Estimates from a network trained on simulations for possibly hypothetical materials

[ML-DFT (r2SCAN)] PtSc7W12O48 (space group P1): hole effective mass = 27.5 m_0
[ML-DFT (r2SCAN)] RhCu2Te6 (space group C2/m), (001) surface: E_vac − E_F = 4.93 eV
[ML-DFT (r2SCAN)] TaB/3C-SiC(110) interface: specific interface energy γ_i = 2.96 J/m^2
[ML-DFT (r2SCAN)] Lu2Hf3 (space group P6/mmm, #191): plasma frequency = 2.76 eV
[ML-r2SCAN+rVV10 with HSE06 band edges] As9H5N3 (space group Fmm2, #42), nitrogen monovacancy (remark: further charges may be stable): (0/1-) acceptor level above the valence band = 0.97 eV
[ML-DFT (r2SCAN)] LaFeNiP2 (space group I-4m2, #119), (112) slab: adsorption energy E_ads of H at the r2SCAN level = -0.31 eV
[ML-DFT (r2SCAN)] TcAl/a-ZrO2 gate stack (remark: a learned potential made the glass; this method failed a lab check): gate electrode EWF = 3.92 eV
[ML-DFT (r2SCAN)] PbTiGe4O12 (space group P-31m, #162): estimated band gap E_g = 1.70 eV
[ML-DFT (r2SCAN)] MnFe2B4 (space group Immm, #71): plasma frequency = 2.80 eV
[ML-DFT (r2SCAN)] Cs2PbV2O7 (space group R-3m, #166): estimated band gap E_g = 3.64 eV
[ML-DFT (r2SCAN)] Ga2S3 (space group P41), neutral S vacancy, S-rich: defect formation enthalpy ΔH_f = 1.80 eV
[ML-r2SCAN with HSE06 band edges] CoZn13/Si(111) interface (remark: this method failed a lab check): n-type SBH = 0.60 eV
[ML-r2SCAN+rVV10] a-C0.51H0.49 (2.279 g/cm3) (remark: a learned potential made the glass): formation energy = 0.19 eV/atom
[an ML model of a dielectric-dependent hybrid + SOC] LaInO3/AgNbO3 interface grown on AgNbO3(001) (remark: this method failed a lab check): valence band discontinuity ΔE_v (positive if higher in LaInO3) = -0.60 eV
[ML-DFT (r2SCAN)] La2Ti3O9 (space group I23, #197): formation enthalpy = -3.50 eV/atom
[ML-DFT (r2SCAN)] Au (space group Fm-3m), dilute Al solute: ΔH_sol (elemental solute reference) = -0.82 eV